Predictions of a model fitted to DFT for real and hypothetical materials (not first-principles results)

Calculations on NaSbO3/AgSbO3 on SrZr0.75Ge0.25O3(001) with an ML model of a dielectric-dependent hybrid + SOC (remark: this method failed a lab check) yield a CBO (AgSbO3 relative to NaSbO3) of -0.6 eV.